Surrogate-model predictions

rutile GeO2 (P42/mnm), Te_O-V_Ge complex | ML-estimated HSE06 (remark: shallow levels aren't counted) | ε(-3/-4) − E_V: 3.2 eV
monoclinic HfO2, Al at a site normally held by Hf in the first coordination shell of the Ag-on-Hf substitution | surrogate HSE06 (remark: shallow levels aren't counted) | transition level for -2/-3 relative to the VBM: 2.26 eV
wurtzite AlN, nearest-neighbor pair of interstitial beryllium and substitutional tungsten on the aluminum sublattice | estimated HSE06 (remark: shallow levels aren't counted) | location of ε(+2/+1) above the valence band edge: 3.11 eV
α-quartz SiO2 (P3221), F interstitial paired with one Ag atom in place of a host Si atom at nearest-neighbour distance | surrogate HSE06 (remark: shallow levels aren't counted) | ε(-1/-2) − E_V: 2.96 eV
wurtzite GaN, complex of a Te_N substitution and a Be interstitial | ML-estimated HSE06 (remark: shallow levels aren't counted) | position of the +3/+1 level above the VBM: 2.82 eV
bulk 2H-MoS2, substitutional Mg on the Mo site next to Ti occupying one Mo site | ML-HSE06 (remark: shallow levels aren't counted) | -1/-2 level relative to the VBM: 0.72 eV
3C-CSi (F$\bar{4}$3m, no. 216), pair made of Al incorporated on the Si sublattice and vanadium at an interstitial site | surrogate HSE06 hybrid DFT (remark: shallow levels aren't counted) | transition level ε(+/0) measured from the VBM: 1.85 eV
theta-Al2O3, nearest-neighbor pair of nickel on the aluminum site and a Ca_Al substitution | estimated HSE06 (remark: shallow levels aren't counted) | location of ε(+2/+1) above the valence band edge: 0.01 eV
litharge-type SnO, first-neighbour pair formed by interstitial F and a single Re atom replacing Sn | ML-HSE06 (remark: shallow levels aren't counted) | thermodynamic charge transition level (+1/0) from the valence band: 0.5 eV
bixbyite In2O3, 1NN complex of the Te-on-O substitution with the Li-on-In substitution | ML-predicted HSE06 (remark: shallow levels aren't counted) | E(0/-2) − E_VBM: 2.39 eV
bulk hexagonal BN, As replacing a N atom paired with Sc at a B site | estimated HSE06 (remark: shallow levels aren't counted) | transition level for +3/+2 relative to the VBM: 0.32 eV
monoclinic gallium(III) oxide, defect pair of a Zn substitutional on Ga and interstitial vanadium | ML-estimated HSE06 (remark: shallow levels aren't counted) | (2+/+) charge transition level above the VBM: 2.48 eV